a-Ho0.9Ga0.1O1.5 on a gallium nitride substrate; ML-r2SCAN with hybrid band edges (remark: a learned potential made the glass; this method failed a lab check; 4f levels left out); electron barrier 1.2 eV
lead(111)/O-terminated PdCoO2(0001) stack; ML-r2SCAN+rVV10 (remark: this method failed a lab check); work of separation 2.1 J/m²
Ba2 O7 V2 in P-1, vacancy-mediated Ba self-diffusion, ion charge: 2, path: the easiest; ML-HSE06 on a learned potential's paths; migration barrier 1.2 eV
amorphous Al85Nb15 oxide; ML-r2SCAN+rVV10 (remark: a learned potential made the glass); density 3.6 g/cm³
Na1 O8 Re1 Tl4 in Cmmm; ML-r²SCAN; electron effective mass 0.8 m_e
Ag2 Ge1 Hg1 S3 Te1 in Cm, (010) surface plane; an ML model of the study of adsorption in HSE06 (starting from r2SCAN+rVV10's structures); adsorption energy of CO by HSE06 -0.2 eV
Mg2 P4 Si1 Sn1 in I-4, interstitial B atom (B_i), in the growth regime where the defect forms most readily; ML-r2SCAN with HSE06 band edges (remark: further charges may be stable); formation energy with Fermi level in mid gap 3.8 eV
Cu2 Ga4 Ni1 Y1 in R-3m, (01-18) surface plane; ML-r²SCAN; work function 4.2 eV
a-Te-Sb-Si (18 at.% Sb and 17 at.% Si, balance Te); ML-r2SCAN+rVV10 (remark: a learned potential made the glass); formation energy 0.0 eV/atom
Ba3 Mg1 N6 Nb2 in C222_1; ML-r²SCAN; electron effective mass 0.9 m_e
a-S-Si-Ga (12 at.% Si and 10 at.% Ga, balance S); ML-HSE (remark: a learned potential made the glass); estimated gap without tail states 2.8 eV
a-Al24.2Hf15.5O46.4N13.9; ML-r2SCAN with HSE06's shift (remark: a learned potential made the glass; this method failed a lab check); estimated Tauc gap 4.3 eV
interface of Al0.6875Ga0.3125Sb with aluminum antimonide on a (110) InP substrate; ML-HSE06+SOC (remark: this method failed a lab check); hole barrier from the first layer into the second 0.2 eV
Al1 B2 Ti1 in R-3m, (10-14) surface plane; an ML model of the study of adsorption in HSE06 (starting from r2SCAN's structures); adsorption energy of O by HSE06 -2.1 eV
Mn2Ge4W2O15 in I-42d; ML-r2SCAN+U and HSE06; static dielectric constant 15
Cl1 F15 Mn24 O32 Si8 in P1; ML-r2SCAN+U; hole mass 16 m_e
interface of Zn0.75Cd0.25S0.5Te0.5 with GaAs0.5625Sb0.4375 on a (110) Zn0.0625Cd0.9375Se substrate; ML-HSE06+SOC (remark: this method failed a lab check); electron barrier from the first layer into the second -0.4 eV
interface of Hg0.6875Mg0.3125Se with ZnSe0.1875Te0.8125 on a (110) CdSe0.5Te0.5 substrate; ML-HSE06+SOC (remark: this method failed a lab check); hole barrier from the first layer into the second -0.4 eV
Bi2SeS2 in Immm, Bi migration by the vacancy mechanism, charge: 3, path: the easiest; ML-HSE06 on a learned potential's paths; migration barrier 0.7 eV
interface of germanium with Si0.6875Ge0.1875Sn0.125 on a (001) Si0.6875Ge0.3125 substrate; ML-HSE06+SOC (remark: this method failed a lab check); hole barrier from the first layer into the second 0.4 eV
Cs3 Ir1 Na1 O4 in C2/c; ML-r2SCAN+U (remark: without LO-TO splitting); highest zone-center phonon 682 cm-1
ordered Hg0.5Cd0.5Te in P-4m2, Cd_i diffusion, ion charge: 2, path: the easiest; ML-r2SCAN+rVV10 on a learned potential's paths; migration barrier 0.5 eV
NiGa on Si(001), with segregated Ba; ML-r2SCAN with HSE06 band edges (remark: this method failed a lab check); electron barrier 0.4 eV
Li3 O4 P1 in P6_3; ML-HSE; electronic permittivity 2.4
ScCu2Ga on GaAs(110); ML-r2SCAN with HSE06 band edges (remark: this method failed a lab check); electron barrier 0.4 eV
interface of Hg0.1875Zn0.8125S0.9375Se0.0625 with Si0.6875Ge0.1875Sn0.125 on a (001) ZnSe substrate; ML-HSE06+SOC (remark: this method failed a lab check); hole barrier from the first layer into the second -1.4 eV
LaTiNb6O12 in P1; ML-r2SCANh; electronic permittivity 8
Ge1 O9 Pb1 Si3 in P-6c2, Al dopant on a Ge site (AlGe), in the growth regime where the defect forms most readily; ML-r2SCAN with HSE06 band edges (remark: further charges may be stable); formation energy with Fermi level in mid gap -0.2 eV
ordered ZrSe0.5S1.5 in C2/m, Sc dopant on a Zr site (ScZr), in the growth regime where the defect forms most readily; ML-r2SCAN+rVV10 with HSE06 band edges (remark: further charges may be stable); formation energy with Fermi level in mid gap 0.6 eV
a-S-As-Si-Se (17 at.% As, 6 at.% Si and 6 at.% Se, balance S); ML-HSE (remark: a learned potential made the glass); estimated gap without tail states 2.9 eV
Ce1 Sn1 Te4 in P-3m1; ML-r2SCAN+rVV10; shear modulus 11 GPa
KSrYWO6 in F-43m; ML-r²SCAN; hole mass 2.4 m_e